Machine-learning estimates, not calculations

When a P3̄m1 Ba₅Nb₄O₁₅(0001)/Immm RbO(011) stack is calculated with ML-r2SCAN+rVV10, the interface separation energy is 0.6 J m-2.
We ran ML-r2SCAN+rVV10 on a R3̄m sodium lutetium sulfide (101̄4)/P4₂/mnm zinc fluoride (100) stack and found that its interface separation energy is 0.77 J m-2.
We ran ML-r2SCAN+rVV10 on a P2₁/c hafnium oxide (101̄)/I4/mmm Ba₂ZnN₂(001) stack and found that its interface separation energy is 1.51 J m-2.
When a P6/mmm magnesium diboride (101̄0)/Pnnm Ti₂Se(110) stack is calculated with ML-r2SCAN+rVV10, the interface separation energy is 5.41 J m-2.
We ran ML-r2SCAN+rVV10 on a R3̄c neodymium aluminate (101̄4)/P2₁/c lanthanum tantalate (100) stack and found that its interface separation energy is 1.63 J m-2.
When a P3̄m1 CaMg₂Bi₂(0001)/F4̄3m aluminum arsenide (111)A stack is calculated with ML-r2SCAN+rVV10, the interface separation energy is 1.05 J m-2.
When a P6₃/mmc Ti₂AlC(0001)/F4̄3m copper(I) iodide (111)B stack is calculated with ML-r2SCAN+rVV10 (remark: this method failed a lab check: work of separation), the interface separation energy is 2.44 J m-2.
We ran ML-r2SCAN+rVV10 on a Fd3̄m germanium(111)/I4̄2d CuBS₂(110) stack and found that its interface separation energy is 0.84 J m-2.
We ran ML-r2SCAN+rVV10 on a P4₂/mnm V₈N(110)/Pm3̄m strontium zirconate (100) stack (remark: this method failed a lab check: work of separation) and found that its interface separation energy is 2.51 J m-2.
We ran ML-r2SCAN+rVV10 on a P4/mmm BaNb₄O₆(100)/Fd3̄m carbon(100) stack (remark: this method failed a lab check: work of separation) and found that its interface separation energy is 4.6 J m-2.
When a Fm3̄m platinum(110)/I4/mcm cobalt distannide (101) stack is calculated with ML-r2SCAN+rVV10, the interface separation energy is 3.47 J m-2.
When a C2/m Ni₃Sn₄(100)/I4/mmm TiGa₃(001) stack is calculated with ML-r2SCAN+rVV10, the interface separation energy is 2.79 J m-2.
We ran ML-r2SCAN+rVV10 on I4/mcm TiSb2(112) on Pm-3m YbIn(111) and found that its interface separation energy is 1.8 J m-2.
When a P4₃2₁2 zinc diphosphide (001)/R3̄m bismuth selenide (0001) stack is calculated with ML-r2SCAN+rVV10, the interface separation energy is 0.35 J m-2.
When a Pm3̄m lanthanum hexaboride (111)/Pmc2₁ ScAlN₂(100) [wurtzite (11-20)] stack is calculated with ML-r2SCAN+rVV10 (remark: this method failed a lab check: work of separation), the interface separation energy is 1.97 J m-2.
We ran ML-r2SCAN+rVV10 on Fm-3m NbC(100) on P6/mmm NbB2(10-11) and found that its interface separation energy is 2.26 J m-2.
When a Pnma LaAsTe(001)/Pnma strontium hafnate (010) stack is calculated with ML-r2SCAN+rVV10, the interface separation energy is 1.44 J m-2.
We ran ML-r2SCAN+rVV10 on I41/amd Mo2N(001) on Pm-3n V3Ge(100) and found that its interface separation energy is 3.89 J m-2.
We ran ML-r2SCAN+rVV10 on P42/mnm TaO2(100) on R-3m CuGaO2(11-20) (remark: this method failed a lab check: work of separation) and found that its interface separation energy is 1.77 J m-2.
We ran ML-r2SCAN+rVV10 on Fm-3m Rh(100) on Pm-3m LaAlO3(110) (remark: this method failed a lab check: work of separation) and found that its interface separation energy is 1.78 J m-2.
When a Fm3̄m cobalt(110)/Fm3̄m lanthanum monosulfide (100) stack is calculated with ML-r2SCAN+rVV10, the interface separation energy is 1.95 J m-2.
We ran ML-r2SCAN+rVV10 on a P6̄m2 tungsten carbide (101̄1)/Pnma tin monosulfide (100) stack (remark: this method failed a lab check: work of separation) and found that its interface separation energy is 2.27 J m-2.
When a P6₃/mmc titanium(101̄1)/Fd3̄m ZrW₂(110) stack is calculated with ML-r2SCAN+rVV10, the interface separation energy is 5.1 J m-2.
We ran ML-r2SCAN+rVV10 on a P6/mmm LaGa₂(0001)/Fm3̄m actinium dihydride (111) stack and found that its interface separation energy is 2.15 J m-2.